Please note that all values here are machine-learned estimates of the indicated method's results, not actual calculations or measurements. Some random noise has been added.

Modelling an adsorbed Ru atom and substitutional Sb on the Mo site side by side in monolayer MoTe2 with surrogate HSE06, one finds that the binding energy (neutral pair relative to its separate neutral parts, positive if bound) is about 2.7 eV.
The surrogate HSE06 functional places the defect-pair binding energy (all species neutral, positive for attraction) for Br substituting for Se paired with Ge occupying one W site at nearest-neighbour distance in WSe2 (P63/mmc) at 2.04 eV.
With exchange and correlation described by surrogate HSE06, the neutral-state binding energy for one Au atom in an interstitial position paired with interstitial Na at nearest-neighbour distance in SiGe is 0.8 eV.
Next is the Mg-on-Ge substitution located at the Ge(001)/NiSi (MnP type) boundary (remark: an idealized interface), where surrogate r2SCAN puts the interfacial dopant segregation energy at -2.01 eV.
